Machine-learning estimates for known or invented materials (not calculations):

ML-r2SCAN meta-GGA run on amorphous SiO2/HfO2 stack with an oxide layer whose cations are 75% ytterbium and 25% actinium (remark: a learned potential made the glass; this method failed a lab check; the HfO2 is largely crystalline) finished: threshold-voltage change (ΔVTH) = -0.38 V
ML-DD-RSH-CAM with spin-orbit coupling run on Ba3Bi2O8 in R-3m finished: estimated bandgap = 4.5 eV
ML-r²SCAN+rVV10 with HSE06 band edges run on Ca-terminated CaTiO3(010)–Ag(111) interface finished: n-type Schottky barrier = 1.5 eV
ML-r²SCAN+rVV10 run on monolayer PtS2 on Ag(111) finished: unrelaxed interfacial cleavage energy = 0.9 J m⁻²
ML-r²SCAN+rVV10 run on SnTe(111)/ScTaO4(010) stack (remark: this method failed a lab check) finished: interface separation energy = 0.4 J m⁻²
ML-r²SCAN+rVV10 run on amorphous 30.7In2O3-37.9TiO2-31.4ZnO (mol%) (remark: a learned potential made the glass) finished: density = 5.8 g/cm³
ML-r2SCAN meta-GGA run on B5C36N5 in P3m1, (11-20) surface finished: work function φ = 5.0 eV
ML-r2SCAN meta-GGA run on (010)-oriented As6Be2CdSi3 surface in Fdd2 finished: ionization energy = 5.4 eV
ML-r²SCAN+U run on F5ORe2 in P3221 finished: electron effective mass m* = 8 mₑ
ML-r2SCAN meta-GGA run on TaCuNi18Sb4 in C2/m finished: bare plasma frequency ωpl = 2.4 eV
ML-r2SCAN meta-GGA run on As2BiSc9Te4 in I4/mmm finished: estimated bandgap = 0.0 eV
ML-HSE06 hybrid DFT run on Ho3In6NaS12 in P21/c (remark: 4f levels left out) finished: estimated bandgap = 1.6 eV
ML-HSE06 hybrid DFT run on Cu2O7Sr4 in P21/c, substitutional fluorine on the oxygen site (F_O) (remark: further charges may be stable) finished: (+1/0) defect level above the top of the valence band = 0.9 eV
ML-r2SCAN meta-GGA run on FeIr3O8 in Immm, (011) surface finished: work function φ = 5.8 eV
ML-r2SCAN meta-GGA run on amorphous SiO2/HfO2 stack with an oxide layer whose cations are 75% indium and 25% boron (remark: a learned potential made the glass; this method failed a lab check; the HfO2 is largely crystalline) finished: threshold-voltage change (ΔVTH) = -0.13 V
ML-r²SCAN+rVV10 with HSE06 band edges run on LiGaO2(100)–Au(111) interface finished: n-type Schottky barrier = 2.4 eV
ML-r2SCAN meta-GGA run on (111)-oriented Cu3Sb4Tb3 surface in I-43d, from the bulk band edges (remark: 4f levels left out) finished: ionization energy = 4.4 eV
ML-r2SCAN meta-GGA run on AgCuO4Pa in Pnma (remark: without LO-TO splitting) finished: highest-frequency Γ mode without LO–TO splitting = 718 1/cm
ML-r2SCAN meta-GGA run on La3Ba on amorphous ZrO2 (remark: a learned potential made the glass) finished: work of separation with slabs frozen at the interface geometry = 3.4 J m⁻²
ML-r2SCAN meta-GGA run on CaRhPdZn in F-43m finished: bare plasma frequency ωpl = 4.9 eV
ML-r2SCAN meta-GGA run on (114)-oriented LaMg2Si2 surface in I4/mmm finished: surface energy per unit area = 1.0 J m⁻²
ML-r²SCAN+rVV10 run on (010)-oriented NbRb5Se8SrTi surface in P21212 finished: ionization energy = 3.9 eV
ML-r²SCAN+U run on FeLa2MgO6 in P-1 finished: G-modulus = 70 GPa
ML-r2SCAN meta-GGA run on amorphous Si0.37Sc0.29Al0.29La0.05O1.421N0.176 (remark: a learned potential made the glass) finished: formation energy = -3.0 eV per atom
ML-r2SCAN meta-GGA run on amorphous Sc0.44Si0.39Mg0.17O1.073N0.358 (remark: a learned potential made the glass) finished: formation energy = -2.7 eV per atom
ML-RPBE run on (100)-oriented IrNaO3 surface in Pm-3m finished: RPBE ΔE_ads(*H) = -1.1 eV
ML-r²SCAN+rVV10 with HSE06 band edges run on bixbyite-structured In2O3(110)–Pb(111) interface finished: n-type Schottky barrier = -0.2 eV
ML-r2SCAN meta-GGA run on GaMnPd2RuSi in P3m1 finished: G-modulus = 60 GPa
ML-r2SCAN meta-GGA run on B2FeMn2 in P4/mbm finished: bare plasma frequency ωpl = 3.7 eV
ML-r2SCAN meta-GGA run on (100)-oriented Ba2O6SbTb surface in Fm-3m finished: surface energy per unit area = 1.2 J m⁻²
ML-r2SCAN meta-GGA run on Al3Fe/amorphous HfSiO4 stack (remark: a learned potential made the glass; this method failed a lab check) finished: WF_eff = 3.9 eV
ML-HSE06 hybrid DFT run on AuO8SbV2 in C2/m finished: estimated bandgap = 2.7 eV